Li3Cs3ZnF8 [R-3m]
functional: ML-HSE06 hybrid DFT
estimated E_gap: 7.35 eV

Ag₂CaGeO₄ [Pc]
functional: ML-HSE06 hybrid DFT
estimated E_gap: 2.21 eV

KLiY₂O₄ [Cmcm]
functional: ML-HSE06 hybrid DFT
estimated E_gap: 5.37 eV

BaSrSF₂ [I4₁/acd]
functional: ML-HSE06 hybrid DFT
estimated E_gap: 4.14 eV

lithium hexafluoromanganate(IV) [R3]
functional: ML-HSE06 hybrid DFT
estimated E_gap: 5.20 eV

C₁₂H₂₆O₂ [P2₁/c]
functional: ML-HSE06 hybrid DFT
estimated E_gap: 7.25 eV

K₂Sr₄Ti₅O₁₄Cl₂ [Fmm2]
functional: ML-HSE06 hybrid DFT
estimated E_gap: 3.67 eV

K₂HfI₂Cl₄ [C2/m]
functional: ML-HSE06 hybrid DFT
estimated E_gap: 3.96 eV

hafnium germanate [I4₁/amd]
functional: ML-GW (G0W0 from r2SCAN)
estimated E_gap: 6.97 eV

CaLaAgS₃ [Cmcm]
functional: ML-DD-r2SCANH with spin-orbit coupling
estimated E_gap: 3.13 eV

CsRbMgF4 [I4mm]
functional: ML-HSE06 hybrid DFT
estimated E_gap: 8.22 eV

Cd₇P₁₀ [Imm2]
functional: ML-HSE06 hybrid DFT
estimated E_gap: 1.54 eV

LaCuTeS [P21/c]
functional: an ML model of an optimally tuned hybrid with spin-orbit coupling
estimated E_gap: 1.03 eV

Mg9Zn2GaSe12 [Cm]
functional: ML-HSEsol
estimated E_gap: 1.15 eV

Pb₅Sc₅O₁₄ [Pmmm]
functional: ML-HSE06 hybrid DFT
estimated E_gap: 0.07 eV

Sr₃DyRhO₆ [R3̄c]
functional: ML-HSE06 hybrid DFT
remark: 4f levels left out
estimated E_gap: 4.12 eV

Cs₂GeOSeS [C2/m]
functional: ML-HSE06 hybrid DFT
estimated E_gap: 3.71 eV

Tm₄O₄S₃ [Amm2]
functional: ML-HSE06 hybrid DFT
remark: 4f levels left out
estimated E_gap: 3.05 eV

Tl₂Mo₂O₇ [P2₁/c]
functional: ML-HSE06 hybrid DFT
estimated E_gap: 3.42 eV

Ba₃P₂S₆ [R3c]
functional: ML-HSE06 hybrid DFT
estimated E_gap: 3.27 eV

BeSnBi₂ [P1̄]
functional: ML-HSE06 hybrid DFT
estimated E_gap: 0.00 eV

Bi₃AlTe₆ [Cmc2₁]
functional: ML-HSE06 hybrid DFT
estimated E_gap: 0.90 eV

GdAlSeO₆ [P3̄1c]
functional: ML-HSE06 hybrid DFT
estimated E_gap: 5.07 eV

BaAg₂GeSe₄ [P3₁21]
functional: ML-HSE06 with spin-orbit coupling
estimated E_gap: 1.51 eV

C₄H₁₂N₂O₆V₂ [P2₁/c]
functional: ML-HSE06 hybrid DFT
estimated E_gap: 4.84 eV

K2Pd3Br8 [C2/m]
functional: ML-HSE06 hybrid DFT
estimated E_gap: 2.36 eV

MgTi₈Te₂S₈ [P6̄2m]
functional: ML-HSE06 hybrid DFT
estimated E_gap: 0.00 eV

Cu2CdAsSe4 [R-3]
functional: ML-DD-r2SCANH with spin-orbit coupling
estimated E_gap: 0.64 eV

Tl₂MgTh₂Rh₆ [Pmmm]
functional: ML-HSE06 hybrid DFT
estimated E_gap: 0.00 eV

La₁₀SiO₄(AsO₄)₉ [I4̄]
functional: ML-HSE06 hybrid DFT
estimated E_gap: 0.27 eV

InBSe3 [R3m]
functional: ML-HSE06 hybrid DFT
estimated E_gap: 1.65 eV

KY₁₅O₂₃(O₂) [P1]
functional: ML-HSE06 hybrid DFT
estimated E_gap: 4.48 eV